According to ML-DFT (r2SCAN), BiMg2IrO6 in R3 has a F_vib(600 K) of -51 meV atom⁻¹.
According to ML-r2SCAN+rVV10, Mg5SnO6 in C2/m, no. 12 has a F_vib(600 K) of -40 meV atom⁻¹.